# Machine-learning estimates for real and hypothetical materials (not first-principles results)

tetragonal Ba2MgGa3Sn4 (space group P-4m2) by ML-DFT-r2SCAN => resistivity × MFP along the best axis 16 ×10⁻¹⁶ Ω m²
triclinic C5Li18N2O21Se6V3 (space group P1) by ML-r2SCAN+U+rVV10 shifted to the HSE06 gap => n at 589 nm 1.9